VBaSe$_{4}$ (space group P1, #1), F$_\text{Se}$ center / ML-HSE06 (remark: further charges may be stable) / transition level above valence band (+1/0): 0.29 eV
melt-quenched amorphous Ti$_{0.69}$Al$_{0.31}$O$_{1.845}$ / ML-r²SCAN+rVV10 (remark: a learned potential made the glass) / formation energy: -3.27 eV/atom
Ru$_{3}$Pd$_{3}$GaTiMg (space group Cmcm, #63) / ML-r²SCAN / plasma frequency: 3.64 eV
gallium telluride monolayer on a tungsten(110) electrode / ML-r²SCAN+rVV10 / unrelaxed work of separation: 1.35 J/m²